Surrogate-model predictions

| Formula | Method | Work of separation [J/m²] |
|---|---|---|
| NdB6(111) [Pm-3m] covered by CuAu3(111) [Pm-3m] | ML-predicted r2SCAN+rVV10 | 2.13 |
| I4/mmm WSi2(001) on Pm-3m MgAu(111) | ML-predicted r2SCAN+rVV10 | 2.3 |
| Th3N4(0001) [R-3m] covered by Mg2V2O7(001) [P-1] | ML-predicted r2SCAN+rVV10 | 1.42 |
| Mg(10-11) [P63/mmc] covered by Fe(111) [Im-3m] | ML-predicted r2SCAN+rVV10 | 2.51 |